Estimates, from a fitted model

For each compound: ML-estimated formation enthalpy [eV/atom]; ML-estimated average atomic volume [Å³/atom]; ML-estimated highest phonon frequency ω_max [cm-1]; ML-estimated T_m [K]; ML-estimated Debye temperature [K]
Y5Au3 (I4/mcm) = -0.73 25 170 1500 168
Zr2Pt = -0.8 20 210 1900 204
Ca₃Fe = 0.05 33 200 930 234
CoFePt₂ = -0.22 13.5 230 1700 307
ErGaRh = -0.9 18.5 230 1600 229
F₇RhSW = -2.1 14.6 770 650 210
Pr2Nb2CoO9 = -3.0 12.6 820 1900 427
NdPt₄ = -0.69 18.1 220 2200 252